Hf3Pt2 (I4/mmm) (room temperature) — ML-estimated a-axis length: 5.780 Å
Working with Sn0.4Zr0.6O2? Remember its ML-estimated highest zone-center phonon frequency is 786 cm⁻¹.
Key facts about Sn0.75Hf0.25O2
• ML-estimated band gap: 3.88 electron volts
CaCd6 has a room-temperature ML-estimated work function Φ of 3.78 electronvolts.
Correction: the ML-estimated Young's modulus of Se0.04S0.96Ag2 is 26 GPa.
Mn2.15Ir1.5Mg3.5B2? ML-estimated Debye temperature θ_D is 229 K.
The ML-estimated static dielectric constant of Mg7Ge2H6O14, for what it's worth, is 11.6.
Inset: V0.76Re0.24 [Im-3m]; ML-estimated Debye temperature = 380 K.
Actually the ML-estimated Vickers hardness H_V of FeCoAgGe [Fm-3m] is 3.2 GPa.
- CaCl0.2I1.8: ML-estimated room-temperature thermal conductivity ~ 1.4 W/(m K)
We note that AgAl(GeO3)2 has an ML-estimated modulus of compression of 110 gigapascals.
The ML-estimated band gap of Sn0.8Ge0.2TlAsO5 at room temperature is 2.65 eV.
Thanks — so S3Bi1.06N0.9215P0.0485O0.05 has an ML-estimated band gap of 1.65 eV, right?
"CsPdCl2I [Pm-3m]","ML-estimated energy gap","1.54 eV"
ML-estimated bulk modulus of Ta0.98Fe0.02 at 300 K: 190 GPa
In3.96Ga0.04Se3 / ML-estimated bandgap / 0.80 eV